According to ML-r²SCAN, Sc3CS [Pm-3m] has an interband contribution to ε_2 at 1.25 eV of 13. At the ML-r2SCAN+rVV10 level, La6CrTe8 [Fm-3m] shows a C_abs/V of a small sphere in water (700–1350 nm) of 11 μm²/μm³. According to ML-r²SCAN, Ba2Ni2Ti2N [P-62m] has a θ_Debye of 231 K. At the ML-r2SCAN+rVV10 level, a Cr(110)/Zr-terminated ZrB₂(0001) stack (remark: this method failed a lab check) shows a work of adhesion (capped at twice the metal surface energy) of 4.3 J m-2.